Surrogate-model predictions

Calculations on the Li_Ga-Nb_Ga pair in wurtzite GaN (P63mc) with ML-predicted HSE06 yield a binding energy of the -1 complex of 1.31 eV.
With ML-HSE06, we obtain for Na replacing a Hf atom paired with substitutional Na on the Hf sublattice in HfZrO4 (Pc) (an ordered alloy) a binding energy (positive if they attract) (Na_Hf(-1) + Na_Hf(-1) → Na_Hf–Na_Hf(-2)) of 1.03 eV.
With ML-predicted HSE06, we obtain for interstitial O and an interstitial Ni atom side by side in ferroelectric orthorhombic HfO2 a binding energy, neutral complex from neutral partners of 2.25 eV.
Calculations on the Ga_C substitutional defect next to the S-on-C substitution in diamond with surrogate HSE06 yield a binding energy for E_F pinned at the valence band's top of 1.78 eV.
Calculations on a copper interstitial paired with a potassium atom at an interstitial site in diamond-cubic Ge (Fd-3m) with ML-estimated HSE06 yield an energy lowering upon pairing, Cu_i(+1) + K_i(+1) → Cu_i–K_i(+2) of -0.12 eV.